Learned estimates of DFT results for materials that may not exist:

| formula | space group | theory | result |
|---|---|---|---|
| BaDy2C2 | P4/mbm, tetragonal | ML-r²SCAN | ħω_p (max) 2.47 eV |
| Cs2ScCl5 | I4mm, tetragonal | ML-r2SCAN+rVV10 | crystal binding energy relative to isolated atoms 4.01 eV/atom |